Surrogate-model predictions

ML-HSE06 predicts that As_O–Mg_Si in α-quartz silica has a complex binding energy for As_O⁻ + Mg_Si²⁻ ⇌ (As_O–Mg_Si)³⁻ (isolated defects minus complex) of -1.35 eV.
ML-predicted HSE06 predicts that K_B–F_i in hexagonal boron nitride has a complex binding energy for K_B²⁻ + F_i⁻ ⇌ (K_B–F_i)³⁻ (isolated defects minus complex) of -0.13 eV.
ML-estimated HSE06 predicts that Ta on In's site next to a vacancy of Ga in CuAu-I ordered InGaAs2 (P-4m2) (an ordered alloy) has a complex binding energy for Ta_In⁺ + V_Ga²⁻ ⇌ (Ta_In–V_Ga)⁻ (isolated defects minus complex) of 1.34 eV.
surrogate HSE06 gives Mg_C–Re_Si in 4H-silicon carbide (P63mc) a complex binding energy for neutral defects (isolated defects minus complex) of 3.01 eV.
ML-estimated HSE06 predicts that Sn_Al–Cu_i in α-alumina has a complex binding energy for E_F at the VBM (isolated defects minus complex) of -1.39 eV.
ML-predicted HSE06 predicts that As_Sc–P_O in C-type scandium oxide has a complex binding energy for As_Sc²⁻ + P_O⁻ ⇌ (As_Sc–P_O)³⁻ (isolated defects minus complex) of 0.94 eV.
ML-estimated HSE06 predicts that Te_O–Zr_In in c-indium oxide has a complex binding energy for Fermi level at the host's own trapped hole's level (isolated defects minus complex) of -1.53 eV.
surrogate HSE06 predicts that Sn_Hf–Co_i in monoclinic hafnium oxide has a complex binding energy for Sn_Hf²⁻ + Co_i⁰ ⇌ (Sn_Hf–Co_i)²⁻ (isolated defects minus complex) of 0.47 eV.